Estimated by a model fitted to DFT

1. TaN(11-20) [P-62m]/NbO(100) [Pm-3m] stack: ML-r2SCAN+rVV10 work of separation per unit area 5.05 J/m2
2. TiAl(110) [P4/mmm]/BN(110) [F-43m] stack: ML-r2SCAN+rVV10 (remark: this method failed a lab check: work of separation) work of separation per unit area 1.99 J/m2
3. BaF2(110) [Fm-3m]/PtAs2(110) [Pa-3] stack: ML-r2SCAN+rVV10 work of separation per unit area 0.44 J/m2
4. NbTe4(100) [P4/mcc]/Pd2Si(10-10) [P-62m] stack: ML-r2SCAN+rVV10 work of separation per unit area 1.34 J/m2
5. Nb5Ge3(110) [I4/mcm]/Ag(111) [Fm-3m] stack: ML-r2SCAN+rVV10 work of separation per unit area 2.55 J/m2
6. F-43m AlSb(110) on Pm-3m Sr3BiN(100): ML-r2SCAN+rVV10 work of separation per unit area 1.2 J/m2
7. CoSi2(110) [Fm-3m]/ZrSi2(021) [Cmcm] stack: ML-r2SCAN+rVV10 work of separation per unit area 2.92 J/m2
8. P42/mnm FeGa3(101) on F-43m CdSe(110): ML-r2SCAN+rVV10 work of separation per unit area 1.46 J/m2
9. CuAu(101) on TaSi2(0001) (C40 structure): ML-r2SCAN+rVV10 (remark: this method has passed no lab check, and failed one on pairs that react) interface separation energy 3.14 J/m2
10. Y3Ge4(001) [Cmcm]/Sb(0001) [R-3m] stack: ML-r2SCAN+rVV10 work of separation per unit area 0.94 J/m2
11. Fe(110) [Im-3m]/GaSe(0001) [P-6m2] stack: ML-r2SCAN+rVV10 (remark: this method failed a lab check: work of separation) work of separation per unit area 0.82 J/m2
12. Nb3Sn(100) [Pm-3n]/MnAs(10-10) [P63/mmc] stack: ML-r2SCAN+rVV10 work of separation per unit area 2.57 J/m2
13. Pm-3m Ti3AlC(100) on Fddd TiGe2(001): ML-r2SCAN+rVV10 work of separation per unit area 3.38 J/m2
14. NdCd(110) [Pm-3m]/BaZnOS(110) [Cmcm] stack: ML-r2SCAN+rVV10 (remark: this method failed a lab check: work of separation) work of separation per unit area 2.14 J/m2
15. PbTi3O7(001) [P21/m]/Xe(111) [Fm-3m] stack: ML-r2SCAN+rVV10 work of separation per unit area 0.23 J/m2
16. Fd-3m MgIn2S4(100) on Fm-3m NaCl(100): ML-r2SCAN+rVV10 work of separation per unit area 0.25 J/m2